To the reader: each result here is what a machine-learned model estimates the named functional would give, not a calculation or measurement. Some random noise has been added.

With ML-HSE06, the incremental interstitial binding energy for interstitial Pt bound to a cluster of three S substituted next to a vacancy in Si (Fd-3m) (remark: all defects neutral) is 1.8 eV.
The ML-r2SCAN+rVV10 data give the relaxed work of separation (impurity left on the energetically preferred surface) for Ru(0001) bonded to SrO(110) (rock salt structure) with 13.4 atoms/nm² of Si in between (remark: this method failed a lab check: a work of adhesion's change between two substrates) as about 2.12 J/m².
For the binding energy (drop in energy from two distant neutral defects to one neutral pair) for Zr at a site normally held by Ge next to F at an interstitial site in germanium, the ML-HSE06 value is 2.2 eV.
Q: What is the ML-r2SCAN+rVV10 impurity-modified work of separation for the Bi(0001)/B-ended W2B(001) (CuAl2 structure) stack with H impurities at 5.7e14 cm⁻² between the layers (remark: this method has passed no lab check, and failed one on pairs that react)? A: about 0.6 J/m².
We consider SiGe containing Ru substituting for Ge and Au substituting for Si as nearest neighbours, for which the ML-HSE06 pair binding strength (energy by which the neutral pair lies below its separate neutral constituents) is about 0.6 eV.
The table lists the ML-r2SCAN interface segregation energy (lowest-energy interface site minus semiconductor bulk site) for an interface between PdSn and Si(111) containing interstitial Cu (remark: an idealized interface) as -1.6 eV.
This section concerns O on the P sublattice next to a single B interstitial in InP (F-43m) (remark: all defects neutral), whose defect-pair binding energy in ML-HSE06 is about 2.8 eV.
